Surrogate-model predictions

Within ML-r2SCAN+rVV10, AuZn(111) covered by ScPd$_3$(100) is found to have a work per unit area to separate the interface into two free surfaces of 2.98 J/m^2.
Within ML-r2SCAN+rVV10, Ba$_2$ZnO$_3$(001) covered by monoclinic Ga$_2$O$_3$(100) is found to have a work per unit area to separate the interface into two free surfaces of 1.15 J/m^2.
P21212 Pd7Se4(010) on I-42d AgGaSe2(101) was studied in ML-r2SCAN+rVV10 (remark: this method failed a lab check: work of separation), where its work per unit area to separate the interface into two free surfaces equals 1.19 J/m^2.
Within ML-r2SCAN+rVV10, a Sb(0001)/ζ-Fe2N-type W$_2$C(101) stack (remark: this method has passed no lab check, and failed one on pairs that react) is found to have a reversible work per unit area to separate the interface into two free surfaces of 1.76 J/m^2.